Values estimated by a neural network for possibly hypothetical materials:

[ML-r2SCAN+rVV10] barium tantalum selenide (Ba3Ta2Se9) (#14): electron effective mass m* = 1.30 m_0
[ML-r2SCAN] N dissolved in Ti at 500 K: Gibbs free energy of grain boundary segregation = -0.08 eV